Values estimated by a neural network for possibly hypothetical materials

When Fm-3m SrO(100) on Fm-3m LiBr(100) is calculated with ML-r2SCAN+rVV10 (remark: this method failed a lab check), the ideal work of separation (W_sep) is 0.51 J m-2.

When cubic CaSe(100) with a fcc Au(111) overlayer is calculated with ML-r2SCAN+rVV10 with HSE06 band edges (remark: this method failed a lab check), the Schottky barrier to the conduction band is 1.40 eV.

When tetragonal NbZrCrO6 in P42nm, #102 is calculated with ML-r2SCAN+U and PBEsol+U, the total (electronic + ionic) dielectric constant is 35.8.

We ran ML-r2SCAN+rVV10 with HSE06 band edges on I4/mmm TiH2(101) on P42/nmc HfO2(100) (remark: this method failed a lab check) and found that its Schottky barrier to the conduction band is 1.95 eV.

We ran ML-DFT (r2SCAN) on monoclinic PdLa2Sb in C2, #5 and found that its modulus of rigidity is 23.6 GPa.

We ran ML-r2SCAN+rVV10 with HSE06 band edges on α-Nd2S3(100)/cubic Ge(100) (remark: 4f levels left out) and found that its VBO (Nd2S3 − Ge) is -1.70 eV.

We ran ML-r2SCAN+rVV10 with HSE06 band edges on tetragonal CdSnP2(100)/trigonal SiO2(10-10) and found that its VBO (CdSnP2 − SiO2) is 3.60 eV.

When cubic Al3RuHf in Pm-3m, #221 is calculated with ML-DFT (r2SCAN), the predicted VBM–CBM gap is 0.00 eV.

We ran ML-DFT (r2SCAN) on a dilute La dopant in cubic Ir in Fm-3m, #225 and found that its impurity solution energy relative to its pure element is 1.77 eV.

When a-Nb0.73Ca0.27O1.91N0.12 is calculated with ML-DFT (r2SCAN) (remark: a learned potential made the glass), the ε(0) is 21.1.

We ran ML-DFT (r2SCAN) on the tetragonal AlCuZr4(100) surface in I422, #97 and found that its surface energy γ is 1.88 J m-2.

When MgBe3S4 in Pmn21 is calculated with ML-DFT (r2SCAN), the high-frequency dielectric constant ε_∞ (r2SCAN) is 4.59.

When hexagonal Al3In3C2O5 in P63/mmc, #194 is calculated with ML-DFT (r2SCAN), the m_e* is 0.28 m₀.

When the orthorhombic Cu2RhY(001) surface in Cmcm, #63 is calculated with ML-DFT (r2SCAN), the E_vac − E_F is 3.98 eV.

When a dilute Ga dopant in cubic Mo in Im-3m, #229 is calculated with ML-DFT (r2SCAN), the impurity solution energy relative to its pure element is -0.22 eV.

We ran ML-DFT (r2SCAN) on monoclinic MoBa2O5 in Pc, #7 and found that its heat of formation is -2.78 eV/atom.

We ran ML-r2SCAN+rVV10 on a-Ta47Co14H39 (at.%, mass density 2.117 g cm⁻³) (remark: a learned potential made the glass) and found that its formation energy is -0.02 eV/atom.

When GaGeTe3 in R3m is calculated with ML-r2SCAN+rVV10, the heat of formation is -0.13 eV/atom.

We ran ML-DFT (r2SCAN) on monoclinic H4CNO2 in P21/c, #14 and found that its lattice contribution to the thermal conductivity at room temperature (directional average, single isotope per element, r2SCAN + BTE) is 2.30 W/(m K).

We ran ML-RPBE on the monoclinic Zn11AgSr(10-1) surface in C2/m, #12 and found that its S adsorption energy (RPBE) is -1.40 eV.

When GdB2Se2 in P4/mbm is calculated with ML-r2SCAN, quasi-harmonic to first order, the α_V/3 at room temperature (r2SCAN) is 10.2 10⁻⁶/K.

When cubic Cs2TeCl6(100)/trigonal CaMg2Bi2(0001) is calculated with ML-r2SCAN+rVV10 with HSE06 band edges, the VBO (Cs2TeCl6 − CaMg2Bi2) is -3.41 eV.

When trigonal SrGeTeO6(11-20) with a bcc Mo(110) overlayer is calculated with ML-r2SCAN+rVV10 with HSE06 band edges (remark: this method failed a lab check), the Schottky barrier to the conduction band is 0.93 eV.

When the monoclinic In3PS3(001) surface in Cm, #8 (from the bulk band edges) is calculated with ML-DFT (r2SCAN), the ionisation energy is 5.86 eV.